Surrogate-model predictions

[ML-predicted r²SCAN+rVV10] PdSi(111) (Pnma) with a ThIr5(10-10) (P6/mmm) overlayer: work of separation per unit area = 4.42 J/m2
[ML-predicted r²SCAN+rVV10] Pm-3m ScAl3(100) on P-3m1 Mg3Sb2(10-11) (remark: this method failed a lab check: work of separation): work of separation per unit area = 0.91 J/m2